# Approximate values from a learned model for known or invented materials

ML-r²SCAN+rVV10 gives BaPtBi (P-6m2) a second-order elastic constant C44 of 18.2 GPa.
ML-r²SCAN+rVV10 predicts that C15H15FAgN3 (Cmc21) has a gap to the next-higher conduction band of 0.01 eV.
ML-DFT-r2SCAN gives Ba6Sn6B5Br3N16 (P1) (temperature: 300 K) a constant-volume volumetric heat capacity ρc_v of 1.64 MJ/(m³ K).
ML-DFT-r2SCAN gives Cu3Hg4Ga (P4/mmm) an avg. Im ε_inter for λ from 800 to 2500 nm of 36.7.
ML-DFT-r2SCAN gives TiInSi (Cmcm) an interband ε2 at 0.5 eV of 37.2.
ML-r²SCAN with HSE06 band edges predicts that lanthanum substituting for barium in Ba4Nb2O9 (P6_3/m) (remark: further charges may be stable) has a (1+/0) defect level below the bottom of the conduction band of 0.90 eV.
ML-DFT-r2SCAN predicts that Sc4Ru3In (P4/mmm) has an interband ε2 at 1 eV of 27.5.
ML-DFT-r2SCAN predicts that a neutral vacant nickel site in TiNi2Pt (P4/mmm) has a change in total cell magnetization due to one vacancy of 0.000 Bohr magnetons.